NaI3O8 (space group P-4)
functional: ML-r2SCAN meta-GGA
R (below E_g): 0.102

rhombohedral YZr3F15 (space group R-3c)
functional: ML-r2SCAN meta-GGA
R (below E_g): 0.0504

triclinic CaGe(NO4)2 (space group P-1)
functional: ML-HSE06 hybrid DFT
R (below E_g): 0.0615

KSrP3O9 (space group P-6c2)
functional: ML-r2SCAN meta-GGA
R (below E_g): 0.0421

orthorhombic copper metasilicate (space group Pmma)
functional: ML-r²SCAN+rVV10 and HSE06
R (below E_g): 0.071

Li4Np3NbO12 (space group R3)
functional: ML-r2SCAN meta-GGA
R (below E_g): 0.151

orthorhombic Ag3VTe2S2 (space group Pcca)
functional: ML-r²SCAN and r²SCAN+rVV10
R (below E_g): 0.242

tetragonal bismuth chloride oxide (space group P4/nmm)
functional: ML-r²SCAN and r²SCAN+rVV10
R (below E_g): 0.164

trigonal cesium lithium chromate (space group P31c)
functional: ML-HSE06 hybrid DFT
R (below E_g): 0.0597

tysonite-type bismuth fluoride
functional: ML-r²SCAN and HSE06
R (below E_g): 0.088

orthorhombic Rb2SnO2 (space group Immm)
functional: ML-HSE06 hybrid DFT
R (below E_g): 0.089

rhombohedral TbH2Cl (space group R-3m)
functional: ML-r²SCAN and r²SCAN+rVV10
R (below E_g): 0.143

orthorhombic LiCd3HgH3O12 (space group Pnma)
functional: ML-HSE06 hybrid DFT
R (below E_g): 0.081

orthorhombic BaLa2CoO5 (space group Immm)
functional: ML-r²SCAN+U and HSE06
R (below E_g): 0.120

tetragonal NaBr3O8 (space group P-4)
functional: ML-HSE06 hybrid DFT
R (below E_g): 0.0675

orthorhombic CuHgSeI (space group Pna2_1)
functional: ML-HSE06 hybrid DFT
R (below E_g): 0.195

Ca2ZnSi3O9 (space group Pnn2)
functional: ML-r2SCAN meta-GGA
R (below E_g): 0.0617

monoclinic Rb2Pt3Se4 (space group P2_1/m)
functional: ML-HSE06 hybrid DFT
R (below E_g): 0.191

orthorhombic LaInSe3 (space group Cmc2_1)
functional: ML-HSE06 hybrid DFT
R (below E_g): 0.195

monoclinic K5Zr2F13 (space group C2/m)
functional: ML-HSE06 hybrid DFT
R (below E_g): 0.0307

KSn2Br5 (space group I4/mcm)
functional: ML-HSE06 hybrid DFT
R (below E_g): 0.135

orthorhombic Lu2W2O9 (space group Cmc2_1)
functional: ML-r2SCAN meta-GGA
R (below E_g): 0.133

triclinic MnCr4SiO8 (space group P-1)
functional: ML-PBEsol+U
R (below E_g): 0.159

rhombohedral AcH2Br (space group R-3m)
functional: ML-r²SCAN and r²SCAN+rVV10
R (below E_g): 0.121